Li8MnO8S exhibits an ML-estimated bulk modulus of 79 GPa.